Estimates, from a fitted model

Each compound, then its ML-estimated static dielectric constant ε_s
CdO$_7$P$_2$Rb$_2$ 7.6
KGa$_{0.7}$Fe$_{0.3}$O$_2$ 9
BrLiO$_3$ 6.6
Mg$_{0.99}$Zn$_{0.01}$As$_2$ 13
NiO$_5$Si$_2$ 6.6
ErH5C4SBr2O7 [P21/c] 5.0
Ba$_3$Co$_{0.06}$Mg$_{0.94}$Nb$_2$O$_9$ 33
CeTe2O8 14
zinc hexafluorosilicate (ZnSiF$_6$) 5.5
TaScO3 17
Ba$_{0.42}$Eu$_{0.58}$TiO$_3$ 170
Br$_4$MnPt 6.7
Ba$_2$DyTa$_{0.15}$Nb$_{0.85}$Ce$_{0.018}$O$_{6.04}$ 40
CsTa3Se8 [P21/c] 20
Ba3AlPO3 17
MgO$_6$SnY$_2$ [P2$_1$/c] 15
S$_7$V$_2$Zr 18
As3HCu4O12 7.5
B$_3$Ba$_4$GdO$_{10}$ 12
BiKMoO$_8$W 25
PbTi$_{0.11}$Hf$_{0.89}$O$_3$ 110
Sr$_2$Ce$_{0.0054}$DyTm$_{0.0126}$NbO$_{6.036}$ 29
As$_3$Mg$_2$V 18
GeMgO$_5$Sn 10
Ti$_{0.7}$Ge$_{0.3}$O$_2$ 46
Na2Li2SnO4 9
Ba$_2$O$_7$V$_2$Zn 15
Sr3CaSb2O9 14
Cd$_{0.6}$Sr$_{0.4}$MnO$_3$ 23
Co$_9$H$_2$O$_{20}$Ta$_4$ 15
platinum(II) bromide (PtBr$_2$) 6.1
GePb3S4 54